# Machine-learning estimates for materials that may not exist

C4CuSc5 (P6_3/mmc) by ML-PBEsol -> maximum local magnetic moment 0.080 μ_B
Ce2Ge4Y3 (Pnma) by ML-r2SCAN -> maximum local magnetic moment 0.92 μ_B
AcCrSe3 (Pnma) by ML-r2SCAN+rVV10 -> maximum local magnetic moment 2.87 μ_B
Co8Ge3O24Ra4Si (R3m) by ML-r2SCAN+U -> maximum local magnetic moment 2.36 μ_B